Output of a DFT surrogate for possibly hypothetical materials (not calculations):

ML-r2SCAN+rVV10 gives the Al(100)/LaCu<sub>2</sub>(0001) interface (remark: this method failed a lab check) a work of separation per unit area of 2.85 J/m^2.